Estimated by a model fitted to DFT

{"compound": "hexagonal Zr5Al3C(10-10) grown on cubic Co2MnGa(110)", "method": "surrogate r2SCAN+rVV10", "work of separation W_sep [J m-2]": 3.7}
{"compound": "rhombohedral AlF3(10-14) grown on zinc-blende BeTe(110)", "method": "surrogate r2SCAN+rVV10", "work of separation W_sep [J m-2]": 0.76}
{"compound": "CsCl-type YbIn(100) grown on CrB-type NiB(010)", "method": "surrogate r2SCAN+rVV10", "work of separation W_sep [J m-2]": 2.52}
{"compound": "cubic AlP(111)A grown on cubic ZnS(111)A", "method": "surrogate r2SCAN+rVV10", "work of separation W_sep [J m-2]": 1.25}
{"compound": "tetragonal NbP(001) grown on tetragonal K2PdCl4(001)", "method": "surrogate r2SCAN+rVV10", "remark": "this method failed a lab check: work of separation", "work of separation W_sep [J m-2]": 2.22}
{"compound": "Pnma SrZnO2(001) on P-6m2 GaSe(0001)", "method": "surrogate r2SCAN+rVV10", "work of separation W_sep [J m-2]": 0.44}
{"compound": "P63/mmc Cr2AlC(0001) on Cmcm CsCuO(110)", "method": "surrogate r2SCAN+rVV10", "remark": "this method failed a lab check: work of separation", "work of separation W_sep [J m-2]": 0.74}
{"compound": "olivine-type BeAl2O4(101) grown on orthorhombic Sr2Sn(100)", "method": "surrogate r2SCAN+rVV10", "work of separation W_sep [J m-2]": 1.62}
{"compound": "cubic ScPt(110) grown on olivine-type BeAl2O4(100)", "method": "surrogate r2SCAN+rVV10", "remark": "this method failed a lab check: work of separation", "work of separation W_sep [J m-2]": 2.71}
{"compound": "hexagonal TiSe(10-10) grown on orthorhombic Cs2P3(001)", "method": "surrogate r2SCAN+rVV10", "remark": "this method failed a lab check: work of separation", "work of separation W_sep [J m-2]": 0.27}
{"compound": "In(101) on Sc-ended ScB2(11−21) (aluminium diboride structure)", "method": "surrogate r2SCAN+rVV10", "remark": "this method has passed no lab check, and failed one on pairs that react", "work of separation W_sep [J m-2]": 1.8}
{"compound": "bcc Li(110) grown on orthorhombic Nb2B3(010)", "method": "surrogate r2SCAN+rVV10", "work of separation W_sep [J m-2]": 2.1}